Q: What does ML-DFT-r2SCAN give for BaAu3As in I4mm?
A: The absorptive part of the interband relative permittivity at 1.25 eV is 18.5.

Q: What does ML-DFT-r2SCAN give for Eu3TiAg in No. 123?
A: The absorptive part of the interband relative permittivity at 1.25 eV is 24.5.